Within ML-r2SCAN+U, monoclinic ScMn2VBiB4O13 [P2, monoclinic] is found to have an enthalpy of formation of -2.6 eV per atom.
tetragonal BaMoP2 [I4/mmm, tetragonal] was studied in ML-r2SCAN meta-GGA, where its enthalpy of formation equals -0.8 eV per atom.
tetragonal CsAlIn4Si [I-4m2, tetragonal] was studied in ML-r2SCAN meta-GGA, where its enthalpy of formation equals -0.1 eV per atom.
GaMg2Tc2F15 [R3c] was studied in ML-PBE0, where its enthalpy of formation equals -2.8 eV per atom.
Within ML-r2SCAN+rVV10, tetragonal Cs2RhCl4F2 [P-4m2, tetragonal] is found to have an enthalpy of formation of -1.8 eV per atom.
trigonal HfNi2C2 [P-3m1, trigonal] was studied in ML-r2SCAN meta-GGA, where its enthalpy of formation equals -0.2 eV per atom.
cubic BaNiGa [P213, cubic] was studied in ML-r2SCAN meta-GGA, where its enthalpy of formation equals -0.3 eV per atom.
triclinic ordered Na0.5Li0.5TaWN4 [P-1, triclinic] was studied in ML-HSE06 hybrid DFT, where its enthalpy of formation equals -0.7 eV per atom.